Update: FeHf ML-estimated formation enthalpy is -0.27 eV/atom.